{"formula": "RbAgOsS6", "sg": "R3m", "xc": "ML-r2SCAN+rVV10", "hole mass [m_e]": 2.37}